Estimated by a model fitted to DFT

Compound, Case, Functional, Remark, Transition level below conduction band (+2/+1) [eV]
wurtzite AlN, interstitial Cr atom and Sc at a site normally held by Al on neighbouring sites, surrogate HSE06, shallow levels aren't counted, 3.74